These calculated values have been blurred a little, so none is exact.

Here the (+2/+1) defect level below the bottom of the conduction band for a complex of a silicon vacancy and a substitutional magnesium impurity at the silicon site (V_Si–Mg_Si) in 4H-SiC (P6₃mc) (remark: Mg_Si–v_Si(+2) can rearrange into a lower defect; Mg_Si–v_Si can rearrange into a lower defect; at or just beyond a band edge in HSE06) is given by approximate DFT-HSE06 as 3.2 eV.
Here the (-1/-2) defect level below the bottom of the conduction band for a complex of boron at a substitutional site and aluminum at a substitutional site (B_Si–Al_Si) in c-Si is given by approximate DFT-HSE06 as about 1.2 eV.
If you need the (-3/-4) defect level below the bottom of the conduction band for a complex of an aluminum vacancy and a substitutional calcium impurity at the aluminum site (V_Al–Ca_Al) in wurtzite AlN (P6₃mc) (remark: Ca_Al–v_Al(-4) may not be converged; Ca_Al–v_Al can rearrange into a lower defect), approximate DFT-HSE06 gives about 2.2 eV.
Method: approximate DFT-HSE06; property: (+3/+2) defect level below the bottom of the conduction band; structure: a complex of a substitutional tungsten impurity at the hafnium site and a substitutional silicon impurity at the hafnium site (W_Hf–Si_Hf) in monoclinic HfO₂ (P2₁/c); value: about 5.29 eV.
Estimated (-1/-2) defect level below the bottom of the conduction band for a tin-vacancy complex (V_C–Sn_C) in diamond (C) (approximate DFT-HSE06): about 2.3 eV.
Checked the approximate DFT-HSE06 (-1/-2) defect level below the bottom of the conduction band for Lu on Hf's site next to interstitial Li in monoclinic HfO2 (P21/c) (remark: some electrons of Lu_Hf–Li_i(-1) may be the host's own; some electrons of Lu_Hf–Li_i(-2) may be the host's own) and got about -0.15 eV.
Here the (+2/0) defect level below the bottom of the conduction band for Al on Ga's site next to F on N's site in wurtzite GaN (P63mc) is given by approximate DFT-HSE06 as about 1.20 eV.
The approximate DFT-HSE06 prediction for the (0/-1) defect level below the bottom of the conduction band of a substitutional aluminum impurity at the hafnium site (Al_Hf) in baddeleyite-type HfO₂ is about 5.07 eV.
The approximate DFT-HSE06 prediction for the (0/-1) defect level below the bottom of the conduction band of a complex of a substitutional beryllium impurity at the boron site and a substitutional aluminum impurity at the boron site (Be_B–Al_B) in hexagonal BN is 4.54 eV.
The approximate DFT-HSE06 value of the (0/-1) defect level below the bottom of the conduction band for N on P's site next to interstitial H in zinc-blende GaP (F-43m) is 0.15 eV.
Evaluating the (0/-1) defect level below the bottom of the conduction band for a complex of a sulfur vacancy and a substitutional niobium impurity at the molybdenum site (V_S–Nb_Mo) in 2H-MoS₂ with approximate DFT-HSE06 gives about 1.9 eV.
The (+1/0) defect level below the bottom of the conduction band for a complex of a substitutional tantalum impurity at the hafnium site and a substitutional aluminum impurity at the zirconium site (Ta_Hf–Al_Zr) in ordered Hf₀.₅Zr₀.₅O₂ (Pc, ordered arrangement of the alloy atoms), according to approximate DFT-HSE06, is 4.80 eV.
Result for an arsenic-vacancy complex (V_Ge–As_Ge) in diamond-cubic Ge (Fd3̄m), approximate DFT-HSE06 level, (0/-1) defect level below the bottom of the conduction band: 1.2 eV.
The value we adopt for the approximate DFT-HSE06 (+3/+2) defect level below the bottom of the conduction band of a complex of a fluorine interstitial defect and a substitutional carbon impurity at the oxygen site (Fᵢ–C_O) in baddeleyite (ZrO₂) (remark: C_O–F_i(+3) can rearrange into a lower defect; C_O–F_i(+2) can rearrange into a lower defect; C_O–F_i can rearrange into a lower defect) is 2.13 eV.
